Compound, Symmetry, Theory, Result
BiIBr2, Pnma, "ML-r2SCAN+rVV10, quasi-harmonic to first order", average linear CTE at 300 K (r2SCAN) 29.6 ppm/K
BaCu2Se2, Fddd, "ML-r2SCAN, quasi-harmonic to first order", average linear CTE at 300 K (r2SCAN) 18.5 ppm/K
CrZr₁₅O₆N₁₈, C2/m, "ML-r2SCAN, quasi-harmonic to first order", average linear CTE at 300 K (r2SCAN) 6.5 ppm/K
Hf₂TiIrAl₃, P6mm, "ML-r2SCAN, quasi-harmonic to first order", average linear CTE at 300 K (r2SCAN) 7.9 ppm/K
CaZr₃Mg₆Zn₂, P3m1, "ML-r2SCAN, quasi-harmonic to first order", average linear CTE at 300 K (r2SCAN) 14.6 ppm/K
Ra₄TiMnPb₂O₁₂, R3c, "ML-r2SCAN, quasi-harmonic to first order", average linear CTE at 300 K (r2SCAN) 11.5 ppm/K
ScPdIn, P6̄2m, ML-r²SCAN, orientation-averaged linear expansion coefficient α(300 K) 13.4 ppm/K
Cu₄ZnSn, F4̄3m, "ML-r2SCAN, quasi-harmonic to first order", average linear CTE at 300 K (r2SCAN) 21.1 ppm/K
Ca₃Al₅, Cmcm, "ML-r2SCAN, quasi-harmonic to first order", average linear CTE at 300 K (r2SCAN) 15.3 ppm/K
Zr₂Ni₃Pt₃, Pmmm, "ML-r2SCAN, quasi-harmonic to first order", average linear CTE at 300 K (r2SCAN) 9.2 ppm/K
C₇H₅ClO₂Os, P2₁/c, "ML-r2SCAN, quasi-harmonic to first order", average linear CTE at 300 K (r2SCAN) 20.5 ppm/K
LaY₃In₄O₁₂, Cmmm, ML-r²SCAN, orientation-averaged linear expansion coefficient α(300 K) 7.4 ppm/K
Sr₂La₃Sc₃Cu₃, Pm3̄m, "ML-r2SCAN, quasi-harmonic to first order", average linear CTE at 300 K (r2SCAN) 13.1 ppm/K
Co₁₂Pd₇Rh₂₁, Pmm2, "ML-r2SCAN, quasi-harmonic to first order", average linear CTE at 300 K (r2SCAN) 10.4 ppm/K
NdPdBi, F4̄3m, "ML-r2SCAN, quasi-harmonic to first order", average linear CTE at 300 K (r2SCAN) 11.9 ppm/K
Na₃CrFeSbO₈, C2/m, "ML-r2SCAN, quasi-harmonic to first order", average linear CTE at 300 K (r2SCAN) 14.1 ppm/K